* La2Y3Ag2B4Mo3Pt (space group Fmmm): ML-r²SCAN interband part of Im ε(ω) at a photon energy of 1.5 eV 23
* RhZn2Sr2 (space group P2_1/c): ML-r²SCAN interband part of Im ε(ω) at a photon energy of 1.5 eV 18
* Bi2CaSb (space group P4/mmm): ML-r2SCAN+rVV10 interband part of Im ε(ω) at a photon energy of 1.5 eV 29
* SnSc6Se5 (space group C2/m): ML-r2SCAN+rVV10 interband part of Im ε(ω) at a photon energy of 1.5 eV 4.7
* LaBa2Si2 (space group Cmmm): ML-r²SCAN interband part of Im ε(ω) at a photon energy of 1.5 eV 14
* BaIn2Si9 (space group R-3m): ML-r²SCAN interband part of Im ε(ω) at a photon energy of 1.5 eV 12
* RuZr2C3 (space group P6_3/mmc): ML-r²SCAN interband part of Im ε(ω) at a photon energy of 1.5 eV 22
* Au2Zn3Cu4 (space group R-3m): ML-r²SCAN interband part of Im ε(ω) at a photon energy of 1.5 eV 4.7
* Ir3RhLa2Si4 (space group P-4m2): ML-r²SCAN interband part of Im ε(ω) at a photon energy of 1.5 eV 21
* CaPd4Ge2Al (space group R-3m): ML-r²SCAN interband part of Im ε(ω) at a photon energy of 1.5 eV 15
* Pt3TaSc2 (space group Cmmm): ML-r²SCAN interband part of Im ε(ω) at a photon energy of 1.5 eV 17
* Zn5Pd2RhMg2 (space group P4/mbm): ML-r²SCAN interband part of Im ε(ω) at a photon energy of 1.5 eV 20
* Ga2LaPt2 (space group P4/mbm): ML-r²SCAN interband part of Im ε(ω) at a photon energy of 1.5 eV 21
* Cr3Tc2Sn2SbMo (space group F-43m): ML-r²SCAN interband part of Im ε(ω) at a photon energy of 1.5 eV 29
* Al4Rh2LaY (space group Amm2): ML-r²SCAN interband part of Im ε(ω) at a photon energy of 1.5 eV 22
* Zn2Al2Hf3Sr3Ge10 (space group Cm): ML-r²SCAN interband part of Im ε(ω) at a photon energy of 1.5 eV 24